Estimates for ideal, clean interfaces

surrogate r²SCAN+rVV10 predicts that hexagonal GaN(10-10) covered by NdN(100) has an interface separation energy of 1.47 J m-2.
surrogate r²SCAN+rVV10 gives NdAlO3(10-14) covered by Pd3B(001) (remark: this method failed a lab check: work of separation) an interface separation energy of 1.59 J m-2.
surrogate r²SCAN+rVV10 predicts that Pna21 BiInO3(100) on P-43m Cu3TaSe4(110) has an interface separation energy of 0.86 J m-2.
surrogate r²SCAN+rVV10 predicts that Ag2MoO4(111) covered by ThSe2(101) has an interface separation energy of 0.98 J m-2.
surrogate r²SCAN+rVV10 predicts that SnSe2(0001) covered by RbTmS2(0001) has an interface separation energy of 0.39 J m-2.
surrogate r²SCAN+rVV10 predicts that Hf5Si3(0001) covered by Ir(100) has an interface separation energy of 5.43 J m-2.
surrogate r²SCAN+rVV10 predicts that Al2TiO5(011) covered by K(111) (remark: this method failed a lab check: work of separation) has an interface separation energy of 0.83 J m-2.
surrogate r²SCAN+rVV10 gives CrO2(110) covered by FeNi(100) an interface separation energy of 2.26 J m-2.
surrogate r²SCAN+rVV10 gives Cu2GeSe3(010) covered by SrN2O6(110) an interface separation energy of 0.27 J m-2.
surrogate r²SCAN+rVV10 predicts that Pm-3m YPt3(110) on I4/mmm Rb2CaH4(001) (remark: this method failed a lab check: work of separation) has an interface separation energy of 1.43 J m-2.
surrogate r²SCAN+rVV10 predicts that Ce(001) on BaO(001) (rock salt structure) (remark: this method failed a lab check: a work of adhesion's change between two substrates) has a work of interfacial separation per unit area of 1.15 J m-2.
surrogate r²SCAN+rVV10 gives RbAu(110) covered by BaSnO3(110) an interface separation energy of 1.06 J m-2.
surrogate r²SCAN+rVV10 predicts that ZrSi2(010) covered by NbAs2(20-1) has an interface separation energy of 2.9 J m-2.
surrogate r²SCAN+rVV10 predicts that Ti(10-11) covered by Lu(10-10) has an interface separation energy of 3.29 J m-2.
surrogate r²SCAN+rVV10 gives CaIn2P2(0001) covered by InP(111)B an interface separation energy of 1.89 J m-2.
surrogate r²SCAN+rVV10 gives AuSn4(001) covered by IrO2(100) an interface separation energy of 1.96 J m-2.
surrogate r²SCAN+rVV10 gives PtSb(10-10) covered by cubic TaN(100) an interface separation energy of 1.33 J m-2.
surrogate r²SCAN+rVV10 predicts that P63/mmc Ru2B3(10-10) on Pm-3m Ti3AlN(110) has an interface separation energy of 5.6 J m-2.
surrogate r²SCAN+rVV10 predicts that Cr(111) covered by YRh2(100) has an interface separation energy of 3.94 J m-2.
surrogate r²SCAN+rVV10 predicts that PbTi3O7(100) covered by YNiSb(110) has an interface separation energy of 1.57 J m-2.
surrogate r²SCAN+rVV10 predicts that HfRu(111) covered by SrRuO3(010) has an interface separation energy of 4.34 J m-2.
surrogate r²SCAN+rVV10 predicts that TmNiSb(110) covered by IrO2(110) (remark: this method failed a lab check: work of separation) has an interface separation energy of 2.94 J m-2.
surrogate r²SCAN+rVV10 predicts that Cmce Ga(001) on P-1 HfZrO4(001) [baddeleyite (001)] (remark: this method failed a lab check: work of separation) has an interface separation energy of 0.89 J m-2.
surrogate r²SCAN+rVV10 predicts that K(110) on LaInO3(100) (orthorhombic perovskite structure) (remark: this method failed a lab check: a work of adhesion's change between two substrates) has a work of interfacial separation per unit area of 0.9 J m-2.
surrogate r²SCAN+rVV10 gives TaIr3(100) covered by YAg(110) an interface separation energy of 4.15 J m-2.
surrogate r²SCAN+rVV10 gives BaAgP(0001) covered by La2O2Te(103) an interface separation energy of 0.48 J m-2.
surrogate r²SCAN+rVV10 gives I-42d CuBSe2(101) on Pm-3m Rb3AuO(100) an interface separation energy of 0.86 J m-2.
surrogate r²SCAN+rVV10 gives Bi2OS2(001) covered by CdCN2(01-12) an interface separation energy of 0.41 J m-2.
surrogate r²SCAN+rVV10 predicts that P-6m2 ZrTe(10-10) on P-43m Cu3TaSe4(100) (remark: this method failed a lab check: work of separation) has an interface separation energy of 0.64 J m-2.
surrogate r²SCAN+rVV10 gives ZrIr3(111) covered by Y2C(0001) an interface separation energy of 3.57 J m-2.
surrogate r²SCAN+rVV10 predicts that WC(10-10) covered by YSb(100) has an interface separation energy of 1.63 J m-2.
surrogate r²SCAN+rVV10 predicts that P-31c Ti3O(10-11) on Pm-3m YbHg(110) has an interface separation energy of 2.32 J m-2.